Rough figures, taken from calculations and perturbed at random

monoclinic HfO2 (P21/c), Lu on Hf's site next to W on Hf's site | approximate DFT-HSE06 | transition level above valence band (-1/-2): 5.28 eV